Surrogate-model predictions

Calculations on Ag_{i} migration in β-gallia (charge state +2) with surrogate r²SCAN yield a migration barrier of 0.29 eV.
With ML-r²SCAN, we obtain for Fe migration by the interstitial mechanism in GeO2 (space group P42/mnm) (rutile, charge +1) a migration barrier of 0.38 eV.
Calculations on V_{O}-mediated P_{O} diffusion in rock salt magnesia (charge state -1) with ML-r²SCAN yield a migration barrier of 4.93 eV.
With ML-predicted r²SCAN, we obtain for V_{O}-mediated As_{O} diffusion in tetragonal zirconium oxide (charge state -1) a migration barrier of 2.99 eV.
With ML-estimated r²SCAN, we obtain for Si migration by the vacancy mechanism in TaN (space group P-6m2) (WC-type, on N's site, paired with a vacancy of N) a migration barrier of 5.31 eV.
Calculations on V_{Ag}-mediated Cr_{Ag} diffusion in fcc elemental silver with ML-r²SCAN yield a migration barrier of 0.56 eV.
Calculations on Ag migration by the vacancy mechanism in Pt (space group Fm-3m) (fcc, on Pt's site, paired with a vacancy of Pt) with ML-r²SCAN yield a migration barrier of 1.49 eV.
Calculations on W_{i} migration in bixbyite yttrium(III) oxide (charge state +4) with surrogate r²SCAN yield a migration barrier of 2.23 eV.